Approximate values from a learned model

Task: estimate the ML model of the study of adsorption in HSE06 (starting from r2SCAN's structures) result for the (11-22) surface of Y3Co8Sn4 (P63mc).
Answer: adsorption energy of O by HSE06 -1.83 eV

Q: What does ML-r2SCAN+rVV10 give for In31Ge13As22Se34 glass (remark: a learned potential made the glass)?
A: The formation energy is -0.28 eV/atom.

Q: What does ML-hybrid DFT (HSE06) give for GeSiB2Ir4O13 (#1)?
A: The static dielectric constant is 9.0.

Task: estimate the ML-DFT (r2SCAN) result for PdSb on amorphous ZrO2 with 2 O/nm² between them (remark: a learned potential made the glass; this method failed a lab check).
Answer: effective work function 4.97 eV

Q: What does ML-DFT (r2SCAN) give for Hf6GaBiMo2C6 (#12)?
A: The shear modulus is 104 GPa.

Task: estimate the ML-r2SCAN+rVV10 with HSE06 band edges result for the AlN(11−20)–Na(110) interface.
Answer: electron barrier 2.30 eV

Q: What does ML-DFT (r2SCAN) give for the (001) surface of magnesium silicon arsenide (#122)?
A: The ionization energy is 5.30 eV.

Q: What does ML-r2SCAN+rVV10 give for the Pm-3m YZn(111)/Im-3m V(111) interface, fit 3 (remark: this method failed a lab check)?
A: The work of separation is 3.78 J/m².

Task: estimate the ML-DFT (r2SCAN) result for the (100) surface of YRh2Ge (#51).
Answer: work function 4.00 eV

Task: estimate the ML-DFT (r2SCAN) result for a dilute Ta solute in Mn (P4132).
Answer: heat of solution from its element 0.11 eV

Q: What does ML-r2SCAN with HSE06 band edges give for O on P's site in PdP2 (P21/c) (in the growth that favours it most) (remark: further charges may be stable)?
A: The formation energy with Fermi level in mid gap is 1.72 eV.

Q: What does ML-r2SCAN+rVV10 with HSE06 band edges give for the SrSnO3(001)–Al(001) interface?
A: The electron barrier is -0.19 eV.

Q: What does ML-DFT (r2SCAN) give for the (001) surface of LiMg4PdF12 (#18)?
A: The surface energy is 0.75 J/m².

Q: What does ML-DFT (r2SCAN) give for 50SiO2·26ZnO·24TiO2 glass (remark: a learned potential made the glass)?
A: The static dielectric constant is 8.6.

Q: What does ML-DFT (r2SCAN) give for Si in dilute solid solution in strontium (#194)?
A: The heat of solution from its element is -0.28 eV.

Task: estimate the ML-DFT (r2SCAN) result for a neutral Mn vacancy in MnCuP (Pnma) (Mn-rich).
Answer: formation energy 0.67 eV

Q: What does ML-DFT (r2SCAN) give for Y4Mn2Zn5 (#10)?
A: The formation energy is -0.21 eV per atom.

Task: estimate the ML-r2SCAN+U result for Mn5CdCo10Cu2O24 (Cc).
Answer: electron effective mass 4.8 electron masses

Q: What does ML-r2SCAN with HSE06's shift give for Sc0.48Hf0.41B0.11O1.097N0.406 glass (remark: a learned potential made the glass; this method failed a lab check)?
A: The estimated Tauc gap is 3.83 eV.

Q: What does an ML model of a dielectric-dependent hybrid with spin–orbit coupling give for the NaSbO3/SrSnO3 heterojunction grown on PbHf0.25Sn0.75O3(001) (remark: this method failed a lab check)?
A: The electron barrier from the first layer into the second is 1.34 eV.

Q: What does ML-r2SCAN+rVV10 give for the P2_1/c SrBiO3(10-1)/F-43m BAs(110) interface (remark: this method failed a lab check)?
A: The work of separation is 2.37 J/m².

Q: What does ML-DFT (r2SCAN) give for Tl16SiGe3S16 (#15)?
A: The shear modulus is 7.1 GPa.

Q: What does ML-DD-RSH-CAM give for antisite Te on the Zn sublattice in Cd3ZnTe4 (#186) (remark: further charges may be stable)?
A: The transition level above valence band (+1/0) is 0.54 eV.

Task: estimate the ML-DFT (r2SCAN) result for Ba7Ca11Si8Ir4 (C2/m).
Answer: shear modulus 18.4 GPa

Q: What does ML-DFT (r2SCAN) give for the (100) surface of hafnium(IV) fluoride (#141) (from the bulk band edges)?
A: The ionization energy is 10.85 eV.

Task: estimate the ML-r2SCAN+rVV10 result for CsTlAg2Cl4 (#23).
Answer: hole mass 0.85 m_e

Q: What does ML-hybrid DFT (HSE06) give for Mg2Ag3Sn2Rh3 (#11)?
A: The estimated band gap is 0.00 eV.

Q: What does ML-DFT (r2SCAN) give for V3Zr2 (#127) (remark: without LO-TO splitting)?
A: The highest zone-center phonon is 264 cm⁻¹.

Q: What does ML-DFT (r2SCAN) give for the (2-1-12) surface of Fe6Sc2S9 (#162)?
A: The ionization energy is 4.82 eV.

Q: What does ML-r2SCAN+rVV10 give for Al18Se68S14 glass (remark: a learned potential made the glass)?
A: The density is 3.69 g/cm³.

Task: estimate the ML-r2SCAN+rVV10 result for R-3m RbNdS2(0001) on Pa-3 SrN2O6(111) (remark: this method failed a lab check).
Answer: work of separation 0.19 J/m²

Q: What does ML-DFT (r2SCAN) give for W2Cd2C (#59)?
A: The phonon-limited resistivity at 300 K is 15.3 μΩ cm.